Estimates for ideal, clean interfaces

ML-estimated r2SCAN+rVV10 gives P4/nmm ZrS(001) on F-43m CdS(100) (remark: this method failed a lab check: work of separation) a W_sep of 0.6 J/m².

ML-estimated r2SCAN+rVV10 gives I-42d MgGeAs2(110) on I-42d AgInS2(110) a W_sep of 1.3 J/m².

ML-estimated r2SCAN+rVV10 gives tetragonal CuAu(001) deposited on monoclinic Te2O5(001) (remark: this method failed a lab check: work of separation) a W_sep of 1.33 J/m².

ML-estimated r2SCAN+rVV10 gives P-42m AgIn5Se8(001) on P-4m2 AlInP2(100) [zincblende (110)] a W_sep of 0.34 J/m².

ML-estimated r2SCAN+rVV10 predicts that hexagonal Mg(10-10) deposited on cubic PbF2(111) (remark: this method failed a lab check: work of separation) has a W_sep of 0.75 J/m².

ML-estimated r2SCAN+rVV10 gives rhombohedral Ti5Al2C3(0001) deposited on face-centered cubic Th(111) a W_sep of 2.93 J/m².

ML-estimated r2SCAN+rVV10 gives rhombohedral Bi2GeTe4(0001) deposited on B3 AlSb(111)B a W_sep of 0.39 J/m².

ML-estimated r2SCAN+rVV10 predicts that hexagonal Tc(10-10) deposited on trigonal MgCl2(0001) (remark: this method failed a lab check: work of separation) has a W_sep of 0.33 J/m².

ML-estimated r2SCAN+rVV10 gives Fd-3m Bi2Ir2O7(111) on Im-3m Fe(111) a W_sep of 2.93 J/m².

ML-estimated r2SCAN+rVV10 predicts that B3 AlSb(100) deposited on cubic NaCl(100) has a W_sep of 0.28 J/m².

ML-estimated r2SCAN+rVV10 gives tetragonal Ti2N(110) deposited on pyrochlore Bi2Ir2O7(111) a W_sep of 4.68 J/m².

ML-estimated r2SCAN+rVV10 gives hexagonal YGa2(0001) deposited on rhombohedral MoB2(10-11) a W_sep of 3.55 J/m².

ML-estimated r2SCAN+rVV10 predicts that trigonal ZrTe2(0001) deposited on tetragonal SrNb4O6(001) has a W_sep of 1.05 J/m².

ML-estimated r2SCAN+rVV10 predicts that P63/mmc Ti2AlC(0001) on R-3m RbTmS2(0001) (remark: this method failed a lab check: work of separation) has a W_sep of 0.35 J/m².

ML-estimated r2SCAN+rVV10 predicts that cubic NbC(100) deposited on hexagonal WSe2(0001) (remark: this method failed a lab check: work of separation) has a W_sep of 0.61 J/m².

ML-estimated r2SCAN+rVV10 gives tetragonal BaO2(110) deposited on antifluorite Na2Te(110) a W_sep of 0.33 J/m².

ML-estimated r2SCAN+rVV10 predicts that tetragonal PrOI(001) deposited on trigonal Te(10-10) has a W_sep of 0.19 J/m².

ML-estimated r2SCAN+rVV10 predicts that tetragonal MnPd(001) deposited on orthorhombic CuSe2(101) has a W_sep of 3.07 J/m².

ML-estimated r2SCAN+rVV10 predicts that tetragonal Ti2N(110) deposited on hexagonal Hf(10-11) has a W_sep of 3.69 J/m².

ML-estimated r2SCAN+rVV10 predicts that Fm-3m TiC(100) on Pnma ThSe2(100) (remark: this method failed a lab check: work of separation) has a W_sep of 0.43 J/m².

ML-estimated r2SCAN+rVV10 gives Fm-3m Al(110) on Fm-3m Pt(100) a W_sep of 4.8 J/m².

ML-estimated r2SCAN+rVV10 predicts that face-centered cubic Rh(110) deposited on P-Ti3AlC(111) has a W_sep of 5.89 J/m².

ML-estimated r2SCAN+rVV10 gives Li(110) on TaN-ended Ta2N(11−21) (ε-Fe2N structure) (remark: this method has passed no lab check, and failed one on pairs that react) a W_sep of 2.24 J/m².

ML-estimated r2SCAN+rVV10 gives Ba(110)/Ni2Si(101) (remark: this method has passed no lab check, and failed one on pairs that react) a W_sep of 2.19 J/m².

ML-estimated r2SCAN+rVV10 predicts that tetragonal Mo2B(001) deposited on cubic Sr3SnO(100) has a W_sep of 2.13 J/m².

ML-estimated r2SCAN+rVV10 predicts that I4/mmm La2BiO2(103) on Cmm2 V2MoO8(010) (remark: this method failed a lab check: work of separation) has a W_sep of 1.94 J/m².

ML-estimated r2SCAN+rVV10 predicts that body-centered cubic V(111) deposited on cubic HfO2(111) (remark: this method failed a lab check: work of separation) has a W_sep of 2.07 J/m².

ML-estimated r2SCAN+rVV10 gives CuPd(110)/K-terminated KMgF3(001) (remark: this method failed a lab check: a work of adhesion's change between two substrates) a W_sep of 0.38 J/m².

ML-estimated r2SCAN+rVV10 predicts that α-Tl(10-11) deposited on B3 AlSb(110) (remark: this method failed a lab check: work of separation) has a W_sep of 0.65 J/m².

ML-estimated r2SCAN+rVV10 gives α-Ti3SiC2(0001) deposited on cubic SrMg(111) a W_sep of 2.29 J/m².

ML-estimated r2SCAN+rVV10 predicts that cubic Fe4N(111) deposited on orthorhombic SiS2(100) (remark: this method failed a lab check: work of separation) has a W_sep of 0.8 J/m².

ML-estimated r2SCAN+rVV10 gives cubic TaIr3(100) deposited on tetragonal Mo3B2(100) a W_sep of 5.73 J/m².